Within ML-DD-RSH-CAM, a lithium substitutional on calcium (LiCa) in calcium aluminum nitride Ca3AlN3 (space group P2_1/c, no. 14) (remark: further charges may be stable) is found to have a (-/0) level relative to the valence band maximum of 0.89 eV.